Rough figures, taken from calculations and perturbed at random.

For reference, the approximate DFT-HSE06 metastable E_CBM - E(+1/0) for interstitial N next to interstitial O in diamond cubic Si (Fd-3m) is 0.72 eV.
The approximate DFT-r2SCAN value of the segregation energy from bulk In₀.₅Ga₀.₅As for Zn replacing Al, Ga or In at the interface of In₀.₅Al₀.₅As grown on (001) In₀.₅Ga₀.₅As (at a coverage of 1.44 × 10¹⁴ atoms cm⁻²) is 0.1 eV.
With exchange and correlation described by approximate HSE06 + SOC, the band offset VBM(In₀.₅₆₂₅Al₀.₄₃₇₅As) − VBM(In₀.₇₅Al₀.₂₅As₀.₆₂₅P₀.₃₇₅) for In0.5625Al0.4375As/In0.75Al0.25As0.625P0.375 on InP(001) is about 0.1 eV.
For Mg₄Ta₂O₉(0001) (P-3c1) contacted by YMg(111) (Pm-3m) (remark: this method failed a lab check: a barrier's change between two metals on one substrate), the Schottky barrier height for electrons at the approximate r2SCAN+rVV10 with HSE06 band edges level of theory is about 0.98 eV.
Modelling the interface of InP with In₀.₃₇₅Al₀.₁₂₅Ga₀.₅As grown on InP(001) with approximate HSE06 + SOC, one finds that the band offset VBM(InP) − VBM(In₀.₃₇₅Al₀.₁₂₅Ga₀.₅As) is about -0.32 eV.
Modelling a nearest-neighbor Hᵢ–N_O pair in B1 MgO with approximate DFT-HSE06, one finds that the pairing energy (Fermi energy at the conduction band edge, > 0 is attractive) is -0.22 eV.
The band offset VBM(In₀.₂₅Ga₀.₇₅P₀.₉₃₇₅Sb₀.₀₆₂₅) − VBM(Ge) obtained with approximate HSE06 + SOC for the interface of In₀.₂₅Ga₀.₇₅P₀.₉₃₇₅Sb₀.₀₆₂₅ with Ge grown on GaAs(110) is -0.7 eV.
